Surrogate-model predictions

TiIr3(100) [Pm-3m]/CuAlS2(110) [I-42d] was studied in estimated r²SCAN+rVV10 (remark: this method failed a lab check: work of separation), where its work of separation (WoS) equals 2.3 J m⁻².